Task: estimate the ML-HSE06, on the structure from r²SCAN result for Sr3Zr2Ti(BO3)6 in #2.
Answer: electronic permittivity in HSE06 3.19

Task: estimate the ML-r2SCAN meta-GGA result for Na5Nb2InTe3O5 in R3m.
Answer: electronic permittivity 6.37

Q: What does ML-r2SCAN meta-GGA give for Be3TeSe2 in #36?
A: The electronic permittivity by r2SCAN is 6.04.

Task: estimate the ML-HSE06 hybrid DFT result for perovskite HoVO3.
Answer: electronic permittivity 4.68

Task: estimate the ML-HSE06 hybrid DFT result for NaY(BH4)4 in #88.
Answer: electronic permittivity 2.45

Task: estimate the ML-r²SCAN and r²SCAN+rVV10 result for Li3DyP2 in P-3m1.
Answer: electronic permittivity 10.1

Task: estimate the ML-r2SCAN meta-GGA result for Ba2Li5As15Pb3O45 in C2.
Answer: electronic permittivity 3.29

Q: What does ML-HSE06 hybrid DFT give for ScEr3S6 in P21/m?
A: The electronic permittivity is 6.34.

Q: What does ML-r2SCAN meta-GGA give for Tl2Ca3O6 (thallium calcium oxide) in #87?
A: The electronic permittivity is 4.74.

Task: estimate the ML-HSE06 hybrid DFT result for Sr4V2O9 (strontium vanadium oxide) in #15.
Answer: electronic permittivity 3.31

Task: estimate the ML-r²SCAN+U result for LaCoTeO6 in #1.
Answer: electronic permittivity 4.46

Task: estimate the ML-HSE06 hybrid DFT result for CdHfO3 in P4mm.
Answer: electronic permittivity 4.05

Q: What does ML-r2SCAN meta-GGA give for α-Mg3As2?
A: The electronic permittivity is 7.10.

Task: estimate the ML-HSE06 hybrid DFT result for La3Zr5ON9 in Pbcm.
Answer: electronic permittivity 7.98

Task: estimate the ML-r2SCAN meta-GGA result for InGa2Sb3 (indium gallium antimonide) in #9.
Answer: electronic permittivity by r2SCAN 15.8

Q: What does ML-HSE06 hybrid DFT give for SmP4HO12 in Pbca?
A: The electronic permittivity is 2.48.